{"formula": "La12 P2 Sr4 Y1 Zn2", "sg": "P-3m1", "xc": "ML-r2SCAN", "bulk modulus of elasticity [GPa]": 27}
{"formula": "Bi1 Se4 Y6", "sg": "P42/mnm", "xc": "ML-r2SCAN", "bulk modulus of elasticity [GPa]": 71}
{"formula": "Cs6H2I3Br", "sg": "P212121", "xc": "ML-r2SCAN+rVV10", "bulk modulus of elasticity [GPa]": 9}
{"formula": "Ca2 Pd4 Si1 Sn3", "sg": "P-4m2", "xc": "ML-r2SCAN", "bulk modulus of elasticity [GPa]": 88}